Surrogate-model predictions

film of As (0001) on La2SiO5 (010) / ML-estimated r2SCAN+rVV10 (remark: this method failed a lab check: work of separation) / interface separation energy: 0.38 J m-2
film of YSe (100) on NbRu (101) / ML-estimated r2SCAN+rVV10 / interface separation energy: 1.94 J m-2
film of Ir2Si (010) on Ni (100) / ML-estimated r2SCAN+rVV10 / interface separation energy: 4.54 J m-2
Pnma NiGe(101) on Fm-3m K2O(111) / ML-estimated r2SCAN+rVV10 (remark: this method failed a lab check: work of separation) / interface separation energy: 0.67 J m-2
P6/mmm MgB2(0001) on I4/mmm SrGa4(103) / ML-estimated r2SCAN+rVV10 / interface separation energy: 2.57 J m-2
film of Ti2AlC (0001) on Re (10-10) / ML-estimated r2SCAN+rVV10 / interface separation energy: 5.54 J m-2
film of BaAg5 (10-10) on Li3P (0001) / ML-estimated r2SCAN+rVV10 (remark: this method failed a lab check: work of separation) / interface separation energy: 0.9 J m-2
film of NbB (010) on V2AlC (0001) / ML-estimated r2SCAN+rVV10 / interface separation energy: 4.76 J m-2
I4/m Ti4O5(100) on P4/nmm ThOSe(001) / ML-estimated r2SCAN+rVV10 (remark: this method failed a lab check: work of separation) / interface separation energy: 1.11 J m-2
interface between Os (0001) and polar orthorhombic hafnia-structured HfO2 (110) / ML-estimated r2SCAN+rVV10 (remark: this method failed a lab check: a work of adhesion's change between two substrates) / work of interfacial separation per unit area: 1.93 J m-2
R-3m AgScO2(01-12) on P-3m1 MgBr2(0001) / ML-estimated r2SCAN+rVV10 / interface separation energy: 0.33 J m-2
P63/mmc Zr2InN(10-10) on Fm-3m Th(100) / ML-estimated r2SCAN+rVV10 / interface separation energy: 1.73 J m-2
film of HgI2 (001) on SiC (111)B [F-43m] / ML-estimated r2SCAN+rVV10 / interface separation energy: 0.84 J m-2
film of RuO2 (100) on Ba2PCl (01-12) / ML-estimated r2SCAN+rVV10 (remark: this method failed a lab check: work of separation) / interface separation energy: 1.04 J m-2
film of Ti3O (0001) on Yb (100) / ML-estimated r2SCAN+rVV10 / interface separation energy: 2.36 J m-2
film of HfN (100) on CaS (100) / ML-estimated r2SCAN+rVV10 (remark: this method failed a lab check: work of separation) / interface separation energy: 0.71 J m-2
film of Pt2Si (101) on KSmS2 (0001) / ML-estimated r2SCAN+rVV10 (remark: this method failed a lab check: work of separation) / interface separation energy: 0.45 J m-2
film of Gd2BiO2 (103) on VH2 (111) / ML-estimated r2SCAN+rVV10 / interface separation energy: 1.13 J m-2
film of Al (111) on Nb3Si2 (111) / ML-estimated r2SCAN+rVV10 / interface separation energy: 3.36 J m-2
Fm-3m Ag(110) on P-3m1 Ag2F(10-10) / ML-estimated r2SCAN+rVV10 / interface separation energy: 1.6 J m-2
film of Rh (111) on α-W (110) / ML-estimated r2SCAN+rVV10 / interface separation energy: 5.88 J m-2
film of V3B4 (112) on MgB2 (0001) / ML-estimated r2SCAN+rVV10 / interface separation energy: 4.75 J m-2
P63/mmc V2AlC(0001) on P63/mmc Na3As(0001) / ML-estimated r2SCAN+rVV10 (remark: this method failed a lab check: work of separation) / interface separation energy: 0.98 J m-2
film of CaTiO3 (010) on NaN3 (01-12) / ML-estimated r2SCAN+rVV10 / interface separation energy: 0.72 J m-2
film of LaRu2 (111) on ScNi2 (111) / ML-estimated r2SCAN+rVV10 / interface separation energy: 3.43 J m-2
Fm-3m Pt(110) on P3221 SiO2(01-11) / ML-estimated r2SCAN+rVV10 (remark: this method failed a lab check: work of separation) / interface separation energy: 1.41 J m-2
film of Y2BiO2 (001) on Li3TaO4 (001) / ML-estimated r2SCAN+rVV10 (remark: this method failed a lab check: work of separation) / interface separation energy: 1.32 J m-2
Pm-3m ThTe(111) on Fm-3m SrF2(111) / ML-estimated r2SCAN+rVV10 (remark: this method failed a lab check: work of separation) / interface separation energy: 0.67 J m-2
P63/mmc Zr(10-11) on I-42m Cu2CdSnTe4(001) / ML-estimated r2SCAN+rVV10 (remark: this method failed a lab check: work of separation) / interface separation energy: 2.51 J m-2
film of Ti2C (111) on PtTe (0001) / ML-estimated r2SCAN+rVV10 / interface separation energy: 2.83 J m-2
film of Pt6Si5 (001) on AgAlTe2 (101) / ML-estimated r2SCAN+rVV10 (remark: this method failed a lab check: work of separation) / interface separation energy: 1.32 J m-2
film of Hf (10-11) on hexagonal GaN (0001)A / ML-estimated r2SCAN+rVV10 (remark: this method failed a lab check: work of separation) / interface separation energy: 4.51 J m-2